Machine-learning estimates, not calculations

{"compound": "α-Ge", "system": "substitutional Be on the Ge site and B substituting for Ge on neighbouring sites", "method": "ML-HSE06", "binding energy (positive if they attract) (Fermi level at the conduction band's bottom) [eV]": -0.87}
{"compound": "rutile SnO2", "system": "single Mg atom replacing Sn in the first coordination shell of the P-on-Sn substitution", "method": "estimated HSE06", "binding energy of the pair in charge state -1 [eV]": 1.22}
{"compound": "4H-SiC", "system": "nearest-neighbour pair of Sc substituting for Si and the Be_i defect", "method": "ML-HSE06", "binding energy (positive if they attract) (Fermi level at the valence band's top) [eV]": 1.49}
{"compound": "beta-Ga2O3", "space_group": "C2/m", "system": "S substituting for O next to interstitial Co", "method": "ML-estimated HSE06", "binding energy with the Fermi level at mid-gap [eV]": -0.04}
{"compound": "C-type Y2O3", "system": "Be_Y-Ge_Y complex", "method": "surrogate HSE06", "binding energy (positive if they attract) (Be_Y(-1) + Ge_Y(+1) → Be_Y–Ge_Y(0)) [eV]": 0.82}
{"compound": "cubic In2O3", "system": "C_O-Nb_In pair", "method": "ML-HSE06", "binding energy of the complex formed via C_O(+2) + Nb_In(+2) + 4 e⁻ → C_O–Nb_In(0) [eV]": 0.96}
{"compound": "InGaZnO4", "space_group": "P2/m", "system": "Ca substituting for In in the first coordination shell of Na on the In sublattice, an ordered alloy", "method": "estimated HSE06", "binding energy (positive if they attract) (Ca_In(0) + Na_In(0) → Ca_In–Na_In(0)) [eV]": 0.76}
{"compound": "wurtzite GaN", "system": "interstitial Li directly beside a vacancy left by a missing N atom", "method": "surrogate HSE06", "binding energy (positive if they attract) (v_N(-1) + Li_i(+1) → v_N–Li_i(0)) [eV]": 1.29}
{"compound": "diamond cubic silicon", "space_group": "Fd-3m", "system": "defect pair of a N substitutional and a vanadium interstitial", "method": "ML-predicted hybrid DFT (HSE06)", "binding energy of the complex (positive if bound) for neutral defects [eV]": 2.32}
{"compound": "HfZrO4", "space_group": "Pc", "system": "complex of Y on the Hf site and an extra, interstitial O atom, an ordered alloy", "method": "surrogate HSE06", "binding energy with the Fermi level at the host's own trapped hole's level [eV]": 0.55}
{"compound": "C", "space_group": "Fd-3m", "system": "Cr atom occupying a C site next to a Cu_i interstitial", "method": "ML-HSE06", "binding energy in the neutral charge state [eV]": 1.77}
{"compound": "monoclinic HfO2", "system": "nearest-neighbor pair of a vacant hafnium site and substitutional nitrogen on the oxygen sublattice", "method": "ML-estimated HSE06", "binding energy with pair and constituents neutral [eV]": 4.17}
{"compound": "MgO", "space_group": "Fm-3m", "system": "substitutional zirconium on the magnesium sublattice next to a V_Mg vacancy", "method": "ML-predicted HSE06", "pair binding energy (Zr_Mg(+1) + v_Mg(-2) → Zr_Mg–v_Mg(-1)) [eV]": 1.15}
{"compound": "rhombohedral LaAlO3", "system": "Ga_La-P_Al pair", "method": "estimated HSE06", "pair binding energy at total charge +2 [eV]": 0.4}
{"compound": "β-Si3N4", "system": "Al_Si-Sr_Si complex", "method": "ML-predicted HSE06", "binding energy (positive if they attract) (Al_Si(-1) + Sr_Si(-1) → Al_Si–Sr_Si(-2)) [eV]": -0.24}
{"compound": "h-BN", "space_group": "P63/mmc", "system": "complex of Mg on the B site and Sc replacing a B atom", "method": "ML-estimated HSE06", "binding energy for E_F pinned at the conduction band's bottom [eV]": 0}